Surrogate-model predictions

| Compound | Symmetry | Case | Functional | Remark | Result |
|---|---|---|---|---|---|
| Hf0.5Zr0.5O2 in hafnia's polar orthorhombic form, with Hf and Zr in alternate (001) planes | - | C on O's site next to interstitial Li | ML-HSE06 | shallow levels aren't counted | -1/-3 thermodynamic level (from VBM) 5.51 eV |
| alpha-quartz SiO2 | P3221 | nearest-neighbor pair of a Cu_i interstitial and a vacant silicon site | surrogate HSE06 | shallow levels aren't counted | +1/0 level relative to the VBM 2.57 eV |
| bixbyite In2O3 | - | vacancy left by a missing In atom directly beside substitutional As on the O site | ML-estimated HSE06 | shallow levels aren't counted | (+2/+1) level measured from the valence band maximum 2.2 eV |
| alpha-Al2O3 | - | F interstitial in the first coordination shell of a single K interstitial | ML-predicted HSE06 | shallow levels aren't counted | (0/-2) level measured from the valence band maximum 8.02 eV |
| wurtzite AlN | - | nearest-neighbour pair of substitutional Be on the Al site and N on the Al sublattice | ML-HSE06 | shallow levels aren't counted | +1/0 charge-state transition energy above the VBM 1.84 eV |
| monoclinic HfO2 | - | As on O's site next to interstitial Li | ML-HSE06 | shallow levels aren't counted | thermodynamic charge transition level (+6/+4) from the valence band 1.49 eV |
| 4H-SiC | - | one P atom in place of a host Si atom immediately neighbouring the S_Si substitutional defect | estimated HSE06 | shallow levels aren't counted | +2/+1 level, VBM-referenced 1.59 eV |
| bixbyite Sc2O3 | - | substitutional La on the Sc site and Cl at a site normally held by O side by side | ML-HSE06 | shallow levels aren't counted | 0/-1 level relative to the VBM 5.24 eV |
| Si | - | monovacancy adjacent to a vanadium interstitial defect | ML-HSE06 | shallow levels aren't counted | E(−1/0) - E_VBM 0.76 eV |
| β-Si3N4 | - | Mg_Si-Sn_Si complex | ML-predicted HSE06 | shallow levels aren't counted | transition level for -1/-2 relative to the VBM 1.56 eV |
| 2H-MoS2 | - | Ca at a Mo site next to the Mo vacancy | estimated HSE06 | shallow levels aren't counted | transition level above valence band (-1/-2) 0.79 eV |
| rock-salt MgO | - | substitutional Mn on the Mg sublattice paired with P on the O site | surrogate HSE06 | shallow levels aren't counted | 0/-1 ionization level above the VBM 3.61 eV |